Within ML-r2SCAN, SbAsO₃ (space group Pna2₁) is found to have a high-frequency dielectric constant ε_∞ (r2SCAN) of 4.10. non-crystalline Zn₈₂N₁₈ (at.%, density 2.250 g/cm³) was studied in ML-r2SCAN+rVV10 (remark: a learned potential made the glass), where its Young's modulus of elasticity equals 93 GPa. Within ML-r2SCAN, a film of Zr₃Au on AlGaAs₂ (110) is found to have a γ_int of -0.16 J m-2. Ag₇In₄AlBa₆ (space group Fm3̄m) was studied in ML-r2SCAN, where its formation energy equals -0.32 eV atom⁻¹. non-crystalline Al₀.₆₉Ge₀.₃₁O₁.₀₀₇N₀.₄₃₂ was studied in ML-r2SCAN+rVV10 (remark: a learned potential made the glass), where its Young's modulus of elasticity equals 157 GPa. Within ML-r2SCAN, paired Co-on-Tb and Tb-on-Co antisites in CoTbC₂ (space group Amm2) (charge: 0) is found to have an antisite pair formation energy (nearby sites) of 7.34 eV. Within ML-r2SCAN, the (0001) surface of ScReN2 (space group P63/mmc) is found to have a workfunction of 3.89 eV. A dilute solid solution of copper in Hf (space group P6₃/mmc) was studied in ML-r2SCAN, where its E_sol relative to the pure solute element equals 0.66 eV. A dilute solid solution of manganese in bcc W was studied in ML-r2SCAN, where its E_sol relative to the pure solute element equals 0.63 eV. Within ML-r2SCAN with HSE06 band edges, hydrogen at an interstitial site (Hᵢ) in Sc₇BiSe₁₂ (space group C2/m) (in the growth that favours it most) (remark: further charges may be stable) is found to have a formation energy ΔE_f with the Fermi level at the center of the bandgap of 1.28 eV. Within ML-r2SCAN+U, V₂Sc₂O₇ (space group P1̄) (at 300 K) is found to have an isotopically pure lattice thermal conductivity of 6.3 W m-1 K-1. Within ML-r2SCAN with HSE06 band edges, a film of Y₅Ge₃ on F-terminated diamond (110) (remark: this method failed a lab check) is found to have a Φ_Bn of 0.75 eV.